Estimates from a network trained on simulations for real and hypothetical materials (not calculations)

Q: What does ML-r2SCAN with HSE06's shift give for melt-quenched amorphous Se75As25 (remark: a learned potential made the glass; this method failed a lab check)?
A: The estimated band gap energy by the Tauc method is 1.53 eV.